At the ML-r2SCAN level, Zr20SnBi11 in Amm2 shows an estimated band-gap energy of 0.0 eV. According to ML-r2SCAN with HSE06 band edges, the PdSn3/InAs(110) interface (remark: this method failed a lab check) has an n-SBH of -0.3 eV.